compound; symmetry; system; method; remark; result
Nb2NiBe3O9; No. 164; at 300 K; ML-r2SCAN+U; -; isotopically pure lattice thermal conductivity 13 W/(m·K)
amorphous (ZrO2)0.709(Al2O3)0.163(SiO2)0.128; -; -; ML-r2SCAN with HSE06's shift; "a learned potential made the glass; this method failed a lab check"; predicted Tauc optical gap 5.3 eV
(0001) InZnTe3 surface; No. 148; -; ML-r2SCAN+rVV10; -; ionisation energy 5.6 eV
MgP; No. 61; C-on-P substitution; ML-DD-RSH-CAM; further charges may be stable; acceptor level (0/-) above Ev 0.8 eV